Properties predicted by machine learning for materials that may not exist (not calculations)

At the ML-r2SCAN with HSE06's shift level, amorphous B20.7Si8.8Al8.8O61.8 (remark: a learned potential made the glass; this method failed a lab check) shows a predicted Tauc optical gap of 7.33 eV.
According to ML-r2SCAN with HSE06's shift, amorphous Al29.3Si12.5O36.7N21.5 (remark: a learned potential made the glass; this method failed a lab check) has a predicted Tauc optical gap of 4.95 eV.
At the ML-r2SCAN with HSE06's shift level, amorphous Hf20.3B6.3Na5.2Zr5.2O63 (remark: a learned potential made the glass; this method failed a lab check) shows a predicted Tauc optical gap of 5.48 eV.
According to ML-r2SCAN with HSE06's shift, amorphous In21.8Mg12.3Zr5.3Hf1.6O58.9 (remark: a learned potential made the glass; this method failed a lab check) has a predicted Tauc optical gap of 3.11 eV.
According to ML-r2SCAN with HSE06's shift, amorphous germanium-tellurium-selenium (29 at.% Ge, 28 at.% Te and 43 at.% Se) (remark: a learned potential made the glass; this method failed a lab check) has a predicted Tauc optical gap of 0.98 eV.
At the ML-r2SCAN with HSE06's shift level, amorphous lutetium-germanium-sulfur (16 at.% Lu, 29 at.% Ge and 55 at.% S) (remark: a learned potential made the glass; this method failed a lab check) shows a predicted Tauc optical gap of 1.87 eV.
At the ML-r2SCAN with HSE06's shift level, amorphous La47Al37Mg16 oxide (remark: a learned potential made the glass; this method failed a lab check) shows a predicted Tauc optical gap of 5.49 eV.
According to ML-r2SCAN with HSE06's shift, amorphous Ti14.2Ta14.2Zr2.5O69 (remark: a learned potential made the glass; this method failed a lab check) has a predicted Tauc optical gap of 4.25 eV.
According to ML-r2SCAN with HSE06's shift, amorphous Al18.2Zr10.5Hf7.6O63.6 (remark: a learned potential made the glass; this method failed a lab check) has a predicted Tauc optical gap of 5.46 eV.
According to ML-r2SCAN with HSE06's shift, amorphous niobium-boron (93 at.% Nb and 7 at.% B) (remark: a learned potential made the glass; this method failed a lab check) has a predicted Tauc optical gap of 2.82 eV.
According to ML-r2SCAN with HSE06's shift, amorphous Ti11.4Ta10.1Ge10.1O68.4 (remark: a learned potential made the glass; this method failed a lab check) has a predicted Tauc optical gap of 4.45 eV.
At the ML-r2SCAN with HSE06's shift level, amorphous Ge13S87 (remark: a learned potential made the glass; this method failed a lab check) shows a predicted Tauc optical gap of 2.45 eV.
According to ML-r2SCAN with HSE06's shift, amorphous Si35Ge16Se35Te14 (remark: a learned potential made the glass; this method failed a lab check) has a predicted Tauc optical gap of 1.30 eV.
According to ML-r2SCAN with HSE06's shift, amorphous Zr13.9Si11.8Y9.1O65.2 (remark: a learned potential made the glass; this method failed a lab check) has a predicted Tauc optical gap of 5.52 eV.
At the ML-r2SCAN with HSE06's shift level, amorphous arsenic-antimony-sulfur (4 at.% As, 26 at.% Sb and 70 at.% S) (remark: a learned potential made the glass; this method failed a lab check) shows a predicted Tauc optical gap of 1.80 eV.
According to ML-r2SCAN with HSE06's shift, amorphous Si27.9B3.8Al2.8O65.6 (remark: a learned potential made the glass; this method failed a lab check) has a predicted Tauc optical gap of 7.73 eV.
At the ML-r2SCAN with HSE06's shift level, amorphous Si17.2Al10.8Na4.5Zr4.9O62.6 (remark: a learned potential made the glass; this method failed a lab check) shows a predicted Tauc optical gap of 5.89 eV.
According to ML-r2SCAN with HSE06's shift, amorphous Ti17.7Si17O57.5N7.8 (remark: a learned potential made the glass; this method failed a lab check) has a predicted Tauc optical gap of 3.90 eV.
At the ML-r2SCAN with HSE06's shift level, amorphous Mo49Zr41Al10 oxynitride with 27% N (remark: a learned potential made the glass; this method failed a lab check) shows a predicted Tauc optical gap of 3.25 eV.
According to ML-r2SCAN with HSE06's shift, amorphous Si63Ni37 oxynitride with 19% N (remark: a learned potential made the glass; this method failed a lab check) has a predicted Tauc optical gap of 4.50 eV.
At the ML-r2SCAN with HSE06's shift level, amorphous Zn22Hf9.8Si8.9O59.3 (remark: a learned potential made the glass; this method failed a lab check) shows a predicted Tauc optical gap of 4.16 eV.
According to ML-r2SCAN with HSE06's shift, amorphous gallium-selenium (52 at.% Ga and 48 at.% Se) (remark: a learned potential made the glass; this method failed a lab check) has a predicted Tauc optical gap of 1.46 eV.
At the ML-r2SCAN with HSE06's shift level, amorphous Mo88Nb12 oxide (remark: a learned potential made the glass; this method failed a lab check) shows a predicted Tauc optical gap of 3.89 eV.
At the ML-r2SCAN with HSE06's shift level, amorphous hafnium-antimony-selenium (57 at.% Hf, 5 at.% Sb and 38 at.% Se) (remark: a learned potential made the glass; this method failed a lab check) shows a predicted Tauc optical gap of 2.54 eV.
At the ML-r2SCAN with HSE06's shift level, amorphous calcium-tin-tellurium-selenium (24 at.% Ca, 11 at.% Sn, 43 at.% Te and 22 at.% Se) (remark: a learned potential made the glass; this method failed a lab check) shows a predicted Tauc optical gap of 1.11 eV.
According to ML-r2SCAN with HSE06's shift, amorphous Sn87Ti13 oxide (remark: a learned potential made the glass; this method failed a lab check) has a predicted Tauc optical gap of 2.71 eV.
According to ML-r2SCAN with HSE06's shift, amorphous indium-arsenic-selenium (12 at.% In, 25 at.% As and 63 at.% Se) (remark: a learned potential made the glass; this method failed a lab check) has a predicted Tauc optical gap of 1.50 eV.
At the ML-r2SCAN with HSE06's shift level, amorphous Ti67Hf26Sc7 oxide (remark: a learned potential made the glass; this method failed a lab check) shows a predicted Tauc optical gap of 4.13 eV.
At the ML-r2SCAN with HSE06's shift level, amorphous Ta26.5Y2.9O70.6 (remark: a learned potential made the glass; this method failed a lab check) shows a predicted Tauc optical gap of 4.69 eV.
At the ML-r2SCAN with HSE06's shift level, amorphous Ni72Y28 oxide (remark: a learned potential made the glass; this method failed a lab check) shows a predicted Tauc optical gap of 4.03 eV.
At the ML-r2SCAN with HSE06's shift level, a-Ge0.52Zn0.48O0.792N0.485 (remark: a learned potential made the glass; this method failed a lab check) shows a predicted Tauc optical gap of 2.80 eV.
At the ML-r2SCAN with HSE06's shift level, amorphous La23Si15.2B2.9O38.3N20.6 (remark: a learned potential made the glass; this method failed a lab check) shows a predicted Tauc optical gap of 3.92 eV.